A fitted model's guesses for real and hypothetical materials:

Q: What does ML-HSE06 give for FrRb3Ti2Te2O12 (space group No. 8)?
A: The static permittivity is 19.4.

Task: estimate the ML-r2SCAN result for Sr2Au4Ag3Si (space group C2/m).
Answer: predicted band gap 0.00 eV

Task: estimate the ML-r2SCAN result for SnSb4Se4 (space group P-3m1).
Answer: energy of formation -0.23 eV per atom

Q: What does ML-r2SCAN give for Mg0.57Si0.36Ti0.07O0.81N0.42 glass (remark: a learned potential made the glass)?
A: The formation energy is -2.28 eV/atom.

Q: What does ML-r2SCAN with HSE06 band edges give for a film of MoRh3 on InAlP2(110) (remark: this method failed a lab check)?
A: The electron barrier is 1.07 eV.

Task: estimate the ML-r2SCAN result for SiO2/HfO2 (amorphous, oxide dipole layer with Ho/Ba = 75/25) (remark: a learned potential made the glass; this method failed a lab check; the HfO2 is largely crystalline).
Answer: threshold shift -0.663 V

Q: What does ML-HSE06 + SOC give for the Si/Si1−xGex (x = 0.0625) heterojunction grown on In0.125Ga0.875As(001) (remark: this method failed a lab check)?
A: The electron barrier from the first layer into the second is 0.05 eV.

Q: What does ML-r2SCAN+rVV10 give for BeB2S4 (space group No. 121)?
A: The predicted band gap is 2.28 eV.

Q: What does ML-r2SCAN+rVV10 with HSE06 band edges give for the cubic Ba3SnO(110)/tetragonal Sr2TiO4(001) interface (remark: this method failed a lab check)?
A: The electron barrier is 0.20 eV.

Task: estimate the ML-r2SCAN result for HfV11Te6 (space group No. 157).
Answer: bulk modulus 60 GPa

Task: estimate the ML-r2SCAN+U result for ZrTiNi3I6Br6 (space group No. 2).
Answer: energy of formation -0.91 eV per atom

Task: estimate the ML-r2SCAN result for AcAgOS (space group No. 129) (for T = 300 K).
Answer: isotopically pure lattice thermal conductivity 1.71 W/(m K)

Q: What does ML-HSE06 give for Ag3BiO4 (space group No. 194)?
A: The predicted band gap is 0.00 eV.

Q: What does ML-r2SCAN+rVV10 with HSE06 band edges give for the orthorhombic Ta3S2(010)/rhombohedral Bi2Te3(0001) interface (remark: this method failed a lab check)?
A: The electron barrier is -0.37 eV.

Q: What does ML-r2SCAN give for a BaGa3(0001) slab (space group No. 194)?
A: The work function is 2.31 eV.

Q: What does ML-r2SCAN+rVV10 give for La3Ga2Se7 (space group No. 143)?
A: The predicted band gap is 1.64 eV.

Q: What does ML-HSE06 on a learned potential's paths give for migration of the Gd vacancy in bixbyite gadolinium sesquioxide (ion charge: 3, path: the easiest)?
A: The migration barrier is 2.45 eV.

Q: What does ML-r2SCAN give for the (120) surface of Cu2MnGeS4 (space group Pmn21) (from the bulk band edges)?
A: The ionization potential is 5.18 eV.

Task: estimate the ML-r2SCAN result for largely disordered BeTa on amorphous ZrO2 with 2 O/nm² between them (remark: a learned potential made the glass).
Answer: unrelaxed work of separation 3.92 J/m²

Q: What does ML-r2SCAN give for the Nb3Mo/a-Al2O3 interface, interfacial oxygen 4.5 nm⁻² (remark: a learned potential made the glass; this method failed a lab check)?
A: The effective work function is 4.22 eV.

Task: estimate the ML-r2SCAN+rVV10 result for a Hf(0001)/FeSi-type CoSi(110) stack (remark: this method failed a lab check).
Answer: work of separation 4.09 J/m²

Q: What does ML-r2SCAN+rVV10 give for bilayer FrTi2H3O3 (remark: this method failed a lab check)?
A: The work of separation is 0.384 J/m².

Q: What does ML-r2SCAN give for a PdN(102) slab (space group No. 113)?
A: The surface energy is 0.91 J/m².

Task: estimate the ML-r2SCAN result for a neutral vacant O site in KNbP2O6(P2O7) (space group No. 19) (at the O-rich extreme).
Answer: defect formation energy 3.59 eV

Task: estimate the ML-r2SCAN+rVV10 result for Ba3Sb4As4 (space group No. 71).
Answer: energy of formation -0.73 eV per atom

Task: estimate the ML-r2SCAN with HSE06's shift result for As39Ge38Si23 glass (remark: a learned potential made the glass; this method failed a lab check).
Answer: predicted Tauc gap 0.83 eV

Task: estimate the ML-r2SCAN result for non-crystalline Fe87Ta7Ni6 (remark: a learned potential made the glass).
Answer: density 8.70 g/cm³

Q: What does ML-r2SCAN give for AgCrF6 (space group No. 2)?
A: The predicted band gap is 0.42 eV.

Q: What does ML-HSE06 + SOC give for In0.0625Al0.9375P/In0.5Al0.25Ga0.25As0.25P0.75 on In0.1875Ga0.8125P(001) (remark: this method failed a lab check)?
A: The electron barrier from the first layer into the second is 0.38 eV.

Task: estimate the ML-r2SCANh result for GdLu7Mo12O48 (space group No. 1).
Answer: energy of formation -2.72 eV per atom

Task: estimate the ML-HSE06 result for Ag2TiF6 (silver hexafluorotitanate) (space group No. 136).
Answer: predicted band gap 4.15 eV

Task: estimate the ML-r2SCAN result for the Pt3Al/a-ZrO2 interface (remark: a learned potential made the glass).
Answer: unrelaxed work of separation 1.85 J/m²